At the ML-r2SCAN+rVV10 with HSE06 band edges level, a lanthanum-on-mercury substitution (La_{Hg}) in Cu2 Hg1 S1 Si1 Te3 (space group Cm) (in the growth environment that most promotes this defect) (remark: further charges may be stable) shows a formation energy in the +1 charge state with the Fermi level at the valence band maximum of 1.5 eV.

According to ML-r2SCAN with HSE06 band edges, a boron-on-oxygen substitution (B_{O}) in Ba3 Nb2 O18 P4 (space group P-1) (in the growth environment that most promotes this defect) (remark: further charges may be stable) has a formation energy in the +1 charge state with the Fermi level at the valence band maximum of 0.6 eV.

At the ML-r2SCAN with HSE06 band edges level, a promethium-on-calcium substitution (Pm_{Ca}) in Ca5 O6 Sr1 (space group C2/m) (in the growth environment that most promotes this defect) (remark: further charges may be stable) shows a formation energy in the +1 charge state with the Fermi level at the valence band maximum of -4.1 eV.

According to ML-r2SCAN with HSE06 band edges, an arsenic monovacancy (V_{As}) in As2 Cu1 Li1 Mn2 (space group P-4m2) (in the growth environment that most promotes this defect) (remark: further charges may be stable) has a formation energy in the +1 charge state with the Fermi level at the valence band maximum of 2.0 eV.

At the ML-r2SCAN+rVV10 with HSE06 band edges level, Mg on Cu's site in BiCuS2 (space group Pnma) (in the growth that favours it most) (remark: further charges may be stable) shows a formation energy in the +1 charge state with the Fermi level at the valence band maximum of 0.0 eV.

According to ML-r2SCAN with HSE06 band edges, a hydrogen interstitial defect (H_{i}) in Hg1 P2 (space group P43212) (in the growth environment that most promotes this defect) (remark: further charges may be stable) has a formation energy in the +1 charge state with the Fermi level at the valence band maximum of 0.5 eV.

At the ML-r2SCAN with HSE06 band edges level, a phosphorus-on-silicon substitution (P_{Si}) in Cu2 Mg1 S2 Se2 Si1 (space group Fmm2) (in the growth environment that most promotes this defect) (remark: further charges may be stable) shows a formation energy in the +1 charge state with the Fermi level at the valence band maximum of 0.7 eV.

According to ML-r2SCAN+rVV10 with HSE06 band edges, tungsten on the selenium site (W_{Se}) in Se2 W1 (space group R3m) (in the growth environment that most promotes this defect) (remark: further charges may be stable) has a formation energy in the +1 charge state with the Fermi level at the valence band maximum of 4.7 eV.

According to ML-r2SCAN with HSE06 band edges, a nitrogen-on-oxygen substitution (N_{O}) in Ga4 O8 Ti1 (space group C2/m) (in the growth environment that most promotes this defect) (remark: further charges may be stable) has a formation energy in the +1 charge state with the Fermi level at the valence band maximum of 1.6 eV.

According to ML-r2SCAN with HSE06 band edges, a lanthanum-on-strontium substitution (La_{Sr}) in Ge1 Sr2 (space group Cmce) (in the growth environment that most promotes this defect) (remark: further charges may be stable) has a formation energy in the +1 charge state with the Fermi level at the valence band maximum of -0.4 eV.

According to ML-r2SCAN with HSE06 band edges, a native zinc interstitial (Zn_{i}) in Te1 Zn1 (space group P63mc) (in the growth environment that most promotes this defect) (remark: further charges may be stable) has a formation energy in the +1 charge state with the Fermi level at the valence band maximum of 1.4 eV.

According to ML-r2SCAN with HSE06 band edges, Ba on Sr's site in Ba2Sr2CeWO9 (space group Cm) (in the growth that favours it most) (remark: further charges may be stable) has a formation energy in the +1 charge state with the Fermi level at the valence band maximum of -0.7 eV.

At the ML-r2SCAN with HSE06 band edges level, a zinc monovacancy (V_{Zn}) in Ba1 Ca1 O2 Se2 Zn2 (space group P3m1) (in the growth environment that most promotes this defect) (remark: further charges may be stable) shows a formation energy in the +1 charge state with the Fermi level at the valence band maximum of 2.5 eV.

According to ML-r2SCAN with HSE06 band edges, a cobalt-on-zinc substitution (Co_{Zn}) in As3 P1 Si2 Zn2 (space group C2) (in the growth environment that most promotes this defect) (remark: further charges may be stable) has a formation energy in the +1 charge state with the Fermi level at the valence band maximum of 1.2 eV.

At the ML-r2SCAN with HSE06 band edges level, a europium-on-bismuth substitution (Eu_{Bi}) in Bi2 O3 (space group Pccn) (in the growth environment that most promotes this defect) (remark: further charges may be stable) shows a formation energy in the +1 charge state with the Fermi level at the valence band maximum of 0.5 eV.

According to ML-r2SCAN with HSE06 band edges, Sc on Sr's site in BaSr2O3 (space group P-3m1) (in the growth that favours it most) (remark: further charges may be stable) has a formation energy in the +1 charge state with the Fermi level at the valence band maximum of -2.8 eV.

At the ML-r2SCAN with HSE06 band edges level, a fluorine-on-oxygen substitution (F_{O}) in C10H16N4O5 (space group C2/c) (in the growth environment that most promotes this defect) (remark: further charges may be stable) shows a formation energy in the +1 charge state with the Fermi level at the valence band maximum of -0.8 eV.

At the ML-r2SCAN+rVV10 with HSE06 band edges level, C on N's site in ThNBr (space group P4/nmm) (in the growth that favours it most) (remark: further charges may be stable) shows a formation energy in the +1 charge state with the Fermi level at the valence band maximum of 0.4 eV.

According to ML-r2SCAN with HSE06 band edges, a hydrogen interstitial defect (H_{i}) in tetragonal PtS (in the growth environment that most promotes this defect) (remark: further charges may be stable) has a formation energy in the +1 charge state with the Fermi level at the valence band maximum of 0.1 eV.

At the ML-r2SCAN with HSE06 band edges level, a lanthanum-on-barium substitution (La_{Ba}) in Ba1 Mg1 Se6 Sn2 (space group C2/m) (in the growth environment that most promotes this defect) (remark: further charges may be stable) shows a formation energy in the +1 charge state with the Fermi level at the valence band maximum of -0.8 eV.

According to ML-r2SCAN+rVV10 with HSE06 band edges, a native copper interstitial (Cu_{i}) in B1 Cd2 Cu1 Se4 (space group I-42m) (in the growth environment that most promotes this defect) (remark: further charges may be stable) has a formation energy in the +1 charge state with the Fermi level at the valence band maximum of 0.2 eV.

At the ML-r2SCAN+rVV10 with HSE06 band edges level, a copper-on-molybdenum substitution (Cu_{Mo}) in Mo2 O8 Si1 (space group P-31c) (in the growth environment that most promotes this defect) (remark: further charges may be stable) shows a formation energy in the +1 charge state with the Fermi level at the valence band maximum of 3.9 eV.

At the ML-r2SCAN with HSE06 band edges level, a fluorine-on-oxygen substitution (F_{O}) in Co1 O6 Sr2 Ta1 (space group Fm-3m) (in the growth environment that most promotes this defect) (remark: further charges may be stable) shows a formation energy in the +1 charge state with the Fermi level at the valence band maximum of -1.5 eV.

At the ML-r2SCAN+rVV10 with HSE06 band edges level, phosphorus on the selenium site (P_{Se}) in Ag1 In2 P1 Se2 (space group I-4m2) (in the growth environment that most promotes this defect) (remark: further charges may be stable) shows a formation energy in the +1 charge state with the Fermi level at the valence band maximum of 1.1 eV.

At the ML-r2SCAN+rVV10 with HSE06 band edges level, bismuth on the cadmium site (Bi_{Cd}) in Ag1 Bi1 Cd2 S4 (space group I-42m) (in the growth environment that most promotes this defect) (remark: further charges may be stable) shows a formation energy in the +1 charge state with the Fermi level at the valence band maximum of -0.3 eV.

At the ML-r2SCAN with HSE06 band edges level, tellurium on the magnesium site (Te_{Mg}) in Mg2 Se1 Te1 (space group Cm) (in the growth environment that most promotes this defect) (remark: further charges may be stable) shows a formation energy in the +1 charge state with the Fermi level at the valence band maximum of 1.1 eV.

According to ML-r2SCAN with HSE06 band edges, a vanadium-on-titanium substitution in Ba1 O3 Ti1 (space group C2221) (in the growth environment that most promotes this defect) (remark: further charges may be stable) has a formation energy in the +1 charge state with the Fermi level at the valence band maximum of -2.2 eV.

At the ML-r2SCAN+rVV10 with HSE06 band edges level, an aluminum-on-germanium substitution (Al_{Ge}) in Ba2 Ge1 Se2 Te2 (space group P21/m) (in the growth environment that most promotes this defect) (remark: further charges may be stable) shows a formation energy in the +1 charge state with the Fermi level at the valence band maximum of 0.7 eV.

According to ML-r2SCAN with HSE06 band edges, interstitial O in SrTh(PO4)2 (space group P-1) (in the growth that favours it most) (remark: further charges may be stable) has a formation energy in the +1 charge state with the Fermi level at the valence band maximum of 1.7 eV.

At the ML-r2SCAN with HSE06 band edges level, a carbon-on-oxygen substitution (C_{O}) in palmierite-type Ba3(PO4)2 (in the growth environment that most promotes this defect) (remark: further charges may be stable) shows a formation energy in the +1 charge state with the Fermi level at the valence band maximum of 0.9 eV.

At the ML-r2SCAN+rVV10 with HSE06 band edges level, a calcium-on-silver substitution (Ca_{Ag}) in Ag3 As2 K3 (space group R-3m) (in the growth environment that most promotes this defect) (remark: further charges may be stable) shows a formation energy in the +1 charge state with the Fermi level at the valence band maximum of 1.2 eV.

According to ML-r2SCAN with HSE06 band edges, a silicon-on-vanadium substitution (Si_{V}) in Cd1 O6 V2 (space group C2/m) (in the growth environment that most promotes this defect) (remark: further charges may be stable) has a formation energy in the +1 charge state with the Fermi level at the valence band maximum of 1.3 eV.